Estimated by a model fitted to DFT

## m-HfO2, nearest-neighbour configuration of N at an interstitial site and In substituting for Hf
ML-estimated HSE06 results
Fermi-level-dependent binding energy at the host's own trapped hole's level: 0.65 eV

## 4H-SiC, complex of a F_Si substitution and a Se_Si substitution
ML-HSE06 results
defect-pair binding energy for F_Si(-2) + Se_Si(0) → F_Si–Se_Si(-2): 2.11 eV